crystal	space group	system	theory	antisite pair formation energy (nearby sites) [eV]
FeRh4Ga5	P4/mmm	Rh and Ga on each other's sites, charge: 0	ML-DFT-r2SCAN	1.68
SnVAg2	#139	single Sn ↔ V site swap, charge: 0	ML-DFT-r2SCAN	1.18
GaGdS3	#185	Ga_Gd–Gd_Ga double antisite, charge: 0	ML-DFT-r2SCAN	1.84
NiIrGa2	Fm-3m	Ir and Ga on each other's sites, charge: 0	ML-DFT-r2SCAN	1.26